Surrogate-model predictions

| Formula | Functional | Remark | W_sep [J/m2] |
|---|---|---|---|
| anti-K2NiF4-type Ca4P2O(101)/tetragonal Cs2HgO2(101) interface | surrogate r2SCAN+rVV10 | - | 1 |
| mullite-type Bi2Al4O9(100)/cubic RuSi(110) interface | surrogate r2SCAN+rVV10 | - | 0.6 |
| tetragonal Mo5Si3(100)/tetragonal NbTe4(100) interface | surrogate r2SCAN+rVV10 | - | 2 |
| B1 ThSe(100)/monoclinic TiO(201) interface | surrogate r2SCAN+rVV10 | - | 1.78 |
| P3112 V6C5(0001) on P-31c Ti6O(0001) | surrogate r2SCAN+rVV10 | - | 6.54 |
| Pm-3m ErMg(110) on Immm LiC(101) | surrogate r2SCAN+rVV10 | this method failed a lab check: work of separation | 1.13 |
| hexagonal Pt2B(10-10)/cubic BaF2(110) interface | surrogate r2SCAN+rVV10 | this method failed a lab check: work of separation | 0.4 |
| tetragonal MgF2(100)/trigonal SrMg2N2(0001) interface | surrogate r2SCAN+rVV10 | - | 0.67 |
| Pm-3m LaPb3(100) on I-42d ZnGeP2(100) | surrogate r2SCAN+rVV10 | this method failed a lab check: work of separation | 1.35 |
| rhombohedral KSmS2(0001)/tetragonal Ba2ZrO4(001) interface | surrogate r2SCAN+rVV10 | - | 0.36 |
| rhombohedral Ti2O3(11-20)/trigonal La2O2S(01-11) interface | surrogate r2SCAN+rVV10 | this method failed a lab check: work of separation | 0.89 |
| interface between TiN(001) and O-terminated delafossite-type PdCoO2(0001) | surrogate r2SCAN+rVV10 | this method has passed no lab check, and failed one on pairs that react | 3.63 |
| tetragonal Mo3B2(110)/tetragonal Co2B(101) interface | surrogate r2SCAN+rVV10 | - | 5.31 |
| tetragonal MoO2(101)/tetragonal MnF2(101) interface | surrogate r2SCAN+rVV10 | this method failed a lab check: work of separation | 2.32 |
| tetragonal LaCuOSe(102)/cubic BaZrO3(110) interface | surrogate r2SCAN+rVV10 | - | 1.28 |
| cubic LaTe(100)/cubic Si(111) interface | surrogate r2SCAN+rVV10 | this method failed a lab check: work of separation | 2.08 |
| Pm-3n Nb3Sn(100) on F-43m ZnTe(100) | surrogate r2SCAN+rVV10 | this method failed a lab check: work of separation | 1.61 |
| cubic pyrochlore Ca2Ta2O7(110)/cubic LaAlO3(110) interface | surrogate r2SCAN+rVV10 | - | 1.12 |
| hexagonal ZrB2(10-11)/bixbyite Dy2O3(110) interface | surrogate r2SCAN+rVV10 | this method failed a lab check: work of separation | 1.76 |
| cubic YH2(111)/hexagonal MoP(10-11) interface | surrogate r2SCAN+rVV10 | - | 2.49 |
| trigonal HfSe2(0001)/rhombohedral B(10-11) interface | surrogate r2SCAN+rVV10 | - | 1.1 |
| B2 LiTl(110)/delafossite PtCoO2(01-12) interface | surrogate r2SCAN+rVV10 | - | 2.27 |
| L12 ScRh3(100)/cubic InAs(100) interface | surrogate r2SCAN+rVV10 | this method failed a lab check: work of separation | 3.46 |
| Fm-3m Ag(100) on Pm-3m CsPbCl3(110) | surrogate r2SCAN+rVV10 | this method failed a lab check: work of separation | 0.43 |
| hexagonal WS2(0001)/mullite-type Bi2Al4O9(010) interface | surrogate r2SCAN+rVV10 | - | 0.17 |
| tetragonal Hf3Ge2(110)/cubic NiMnSb(110) interface | surrogate r2SCAN+rVV10 | - | 3.08 |
| delafossite PtCoO2(0001)/tetragonal MoO2(101) interface | surrogate r2SCAN+rVV10 | - | 3.99 |
| I4/mmm Gd2BiO2(001) on Fm-3m CdF2(111) | surrogate r2SCAN+rVV10 | this method failed a lab check: work of separation | 2.74 |
| Pm-3m LaPd3(111) on Pm-3m HoTl(111) | surrogate r2SCAN+rVV10 | - | 2.34 |
| ε-Ni3N(0001)/hexagonal NbB2(0001) interface | surrogate r2SCAN+rVV10 | - | 5.42 |
| hexagonal Ti2AlC(0001)/PbFCl-type LaSF(101) interface | surrogate r2SCAN+rVV10 | this method failed a lab check: work of separation | 2.17 |
| Pm-3m TmTl(111) on I4/mmm BaO2(001) | surrogate r2SCAN+rVV10 | this method failed a lab check: work of separation | 2.53 |